Estimates for ideal, clean interfaces

Calculations on cubic K₂Pt(110)/β-PbF₂(110) with ML-r2SCAN+rVV10 yield a work of separation of 0.8 J/m².
Calculations on kagome CoSn(0001)/hexagonal V₂AlC(0001) with ML-r2SCAN+rVV10 yield a work of separation of 5.2 J/m².
Calculations on tetragonal Nb₅Se₄(100)/hexagonal Ru(0001) with ML-r2SCAN+rVV10 yield a work of separation of 2.4 J/m².
Calculations on bcc V(110)/orthorhombic AuSn₄(001) with ML-r2SCAN+rVV10 yield a work of separation of 2.8 J/m².